Surrogate-model predictions

Ba₃MgNb₂O₉(0001) on a Ba₅Ta₄O₁₅(0001) substrate by estimated r2SCAN+rVV10 → work of separation 1.76 J/m²
NiS(02-21) on a CuAlTe₂(103) substrate by estimated r2SCAN+rVV10 (remark: this method failed a lab check: work of separation) → work of separation 1.07 J/m²
hexagonal Co(0001) on an Ag₂BaS₂(10-11) substrate by estimated r2SCAN+rVV10 (remark: this method failed a lab check: work of separation) → work of separation 1.31 J/m²
Cr(100) on a Li₃NbO₄(100) substrate by estimated r2SCAN+rVV10 (remark: this method failed a lab check: work of separation) → work of separation 2.19 J/m²
CaAg(010) on a WSi₂(001) substrate by estimated r2SCAN+rVV10 → work of separation 2.02 J/m²
ErMg(100) on a SrNbO₃(010) substrate by estimated r2SCAN+rVV10 → work of separation 2.78 J/m²
Ca(100) on a BaMoO₃(100) substrate by estimated r2SCAN+rVV10 → work of separation 2.9 J/m²
AlGaN₂(010) [wurtzite (10-10)] on a GdAlO₃(110) substrate by estimated r2SCAN+rVV10 → work of separation 2.16 J/m²
TiIr₃(100) on a ZrIr₃(110) substrate by estimated r2SCAN+rVV10 → work of separation 5.43 J/m²
tetragonal YSi₂(103) on a Ti₂AlC(0001) substrate by estimated r2SCAN+rVV10 → work of separation 3.62 J/m²
CaTi₂O₄(001) on a Rh(111) substrate by estimated r2SCAN+rVV10 → work of separation 2.57 J/m²
WB₂(0001) on a KPrTe₂(10-14) substrate by estimated r2SCAN+rVV10 (remark: this method failed a lab check: work of separation) → work of separation 1.68 J/m²